Surrogate-model predictions

film of α-W (110) on monoclinic Ni3Sn4 (001) by ML-r2SCAN+rVV10 => work of separation 3.5 J/m²
P-3m1 Ti2O(01-11) on I-4 ZnIn2Se4(001) by ML-r2SCAN+rVV10 (remark: this method failed a lab check: work of separation) => work of separation 2.2 J/m²
Pcca BiGaO3(001) on Fm-3m KI(110) by ML-r2SCAN+rVV10 => work of separation 0.4 J/m²
Fm-3m Cs2SnCl6(111) on R-3m Bi2GeTe4(0001) by ML-r2SCAN+rVV10 => work of separation 0.2 J/m²
P63/mmc GaSe(0001) on Fm-3m SrCl2(111) by ML-r2SCAN+rVV10 => work of separation 0.2 J/m²
film of cubic BeSe (111)A on trigonal SrMg2N2 (0001) by ML-r2SCAN+rVV10 => work of separation 2.1 J/m²
interface between NiAl (110) and PtSi (111) by ML-r2SCAN+rVV10 (remark: this method has passed no lab check, and failed one on pairs that react) => work of separation 2.8 J/m²
interface between Ba (110) and Ti2N (110) by ML-r2SCAN+rVV10 (remark: this method has passed no lab check, and failed one on pairs that react) => work of separation 1.7 J/m²
film of cubic LaS (100) on L12 NbIr3 (110) by ML-r2SCAN+rVV10 => work of separation 2.8 J/m²
interface between Re (0001) and α-silicon nitride-type Si3N4 (0001) by ML-r2SCAN+rVV10 (remark: this method failed its lab check) => work of separation 2.6 J/m²
interface between Pt3Sn (111) and CdF2 (111) by ML-r2SCAN+rVV10 (remark: this method failed a lab check: a work of adhesion's change between two substrates) => work of separation 0.7 J/m²
film of antiperovskite Ti3InN (110) on rock-salt TbAs (100) by ML-r2SCAN+rVV10 => work of separation 2.5 J/m²
Pna21 BeSiN2(010) on Pnma Ca2Si(100) by ML-r2SCAN+rVV10 => work of separation 1.8 J/m²
Tl(0001) on SrVO3(110) (cubic perovskite structure) by ML-r2SCAN+rVV10 (remark: this method has passed no lab check, and failed one on pairs that react) => work of separation 0.5 J/m²
film of trigonal Ti3O (0001) on ε-GaSe (0001) by ML-r2SCAN+rVV10 (remark: this method failed a lab check: work of separation) => work of separation 2 J/m²
P63/mmc Tl(0001) on R-3m UO2F2(0001) by ML-r2SCAN+rVV10 (remark: this method failed a lab check: work of separation) => work of separation 0.5 J/m²
film of hexagonal SrPd5 (10-10) on tetragonal MoSi2 (101) by ML-r2SCAN+rVV10 => work of separation 3.9 J/m²
film of β′-NbRu (101) on tetragonal TiAlN2 (110) [rock salt (100)] by ML-r2SCAN+rVV10 => work of separation 3.2 J/m²
film of cubic Nb3Ge (111) on hexagonal NbAu2 (10-10) by ML-r2SCAN+rVV10 => work of separation 4.4 J/m²
film of body-centered tetragonal In (101) on rhombohedral Ba3As2O8 (0001) by ML-r2SCAN+rVV10 (remark: this method failed a lab check: work of separation) => work of separation 0.4 J/m²
interface between Al3Sc (111) and N-ended Ta2N (−12−11) by ML-r2SCAN+rVV10 (remark: this method has passed no lab check, and failed one on pairs that react) => work of separation 3 J/m²
film of CsCl-type TmTl (110) on rhombohedral GeTe (11-20) by ML-r2SCAN+rVV10 (remark: this method failed a lab check: work of separation) => work of separation 1.4 J/m²
film of hexagonal Co (0001) on hexagonal Cr2AlC (10-10) by ML-r2SCAN+rVV10 => work of separation 2.6 J/m²
film of antifluorite K2S (111) on cubic CaF2 (111) by ML-r2SCAN+rVV10 => work of separation 0.2 J/m²